Machine-learning estimates, not calculations

YF3, As on the F site paired with a F vacancy in charge state +1, orthorhombic
functional: surrogate r2SCAN
diffusion barrier: 1.57 eV

zinc-blende AlAs, C_As with a neighbouring V_As carrying total charge -2
functional: ML-HSE06
energy barrier for diffusion (excluding formation): 2.56 eV

zircon-type ZrSiO4, La substituting for Zr beside Hf at a Zr site
functional: estimated HSE06
reaction energy gain for Hf_Zr(0) + La_Zr(+1) → Hf_Zr–La_Zr(+1): 0.09 eV

ZnSe [F-43m], C_Se-V_Se pair, q = 0, zinc-blende
functional: surrogate HSE06
migration barrier: 2.01 eV

rhombohedral LaAlO3, complex of a single K atom replacing La and Sr on the La sublattice at nearest-neighbour separation
functional: surrogate HSE06
charge-neutral pair binding energy: 0.52 eV

Ge, K interstitial, q = +1, diamond-cubic
functional: ML-r2SCAN
energy barrier for diffusion (excluding formation): 1.33 eV

bulk 2H-MoS2, interstitially diffusing F [+1]
functional: ML-predicted r2SCAN
energy barrier for diffusion (excluding formation): 1.14 eV

cubic BN, Lu on the B site beside a Fe_B substitution
functional: ML-predicted HSE06
remark: shallow levels aren't counted
transition level above valence band (0/-1): 3.89 eV

α-Al2O3, S on O's site next to Ti on Al's site
functional: estimated HSE06
neutral complex dissociation energy: 0.26 eV

alpha-GaN, complex of the Ag-on-Ga substitution and N substituting for Ga at nearest-neighbour separation
functional: ML-estimated HSE06
remark: shallow levels aren't counted
position of the 0/-1 level above the VBM: 1.8 eV

HfO2, In(Hf) diffusing via V(Hf) carrying total charge -5, polar orthorhombic
functional: estimated r2SCAN
long-range migration barrier: 2.42 eV

hafnon, HfSiO4, Mn atom at an interstitial site, q = +2
functional: ML-estimated r2SCAN
migration barrier: 0.41 eV

zinc-blende GaAs, complex of a Li interstitial and an extra, interstitial Na atom
functional: estimated HSE06
remark: shallow levels aren't counted
CBM-referenced depth of ε(+2/0): 0.11 eV

β-Ga2O3 [C2/m], nearest-neighbor pair of interstitial fluorine and iron replacing a gallium atom
functional: ML-estimated HSE06
remark: shallow levels aren't counted
location of ε(-1/-2) above the valence band edge: 4.06 eV

diamond cubic Si, P on the Si site beside Ag on the Si site
functional: ML-predicted HSE06
remark: shallow levels aren't counted
charge transition level (0/-1) below the conduction band minimum: 0.29 eV

tungstenite (WS2) [P63/mmc], vacancy of W next to interstitial Cr
functional: ML-HSE06
pair binding energy at total charge -1: 3.28 eV